# Estimates from a network trained on simulations for possibly hypothetical materials (not calculations)

Calculations on cubic PrPd₃Fe₄O₁₂ (space group Im-3) with ML-r²SCAN+U and HSE06 yield a vibrational part of the static dielectric constant of 13. With ML-DFT-r2SCAN, we obtain for monoclinic RbNaN₂H₄S₂O₆ (space group P2₁) a vibrational part of the static dielectric constant of 2.7. Calculations on orthorhombic ScF₃ (space group Pnna) with ML-DFT-r2SCAN yield a vibrational part of the static dielectric constant of 6. With ML-r²SCAN and r²SCAN+rVV10, we obtain for monoclinic Li₄IrS₄ (space group Cc) a vibrational part of the static dielectric constant of 5.